Output of a DFT surrogate for materials that may not exist (not calculations).

[ML-r2SCAN] W on a ZnO(000-1) substrate: interfacial energy = 0.0 J/m^2
[ML-r2SCAN+rVV10 with HSE06 band edges] IrO2(110)–1L MoSSe (S side down) interface (remark: this method failed a lab check): electron barrier height = 1.2 eV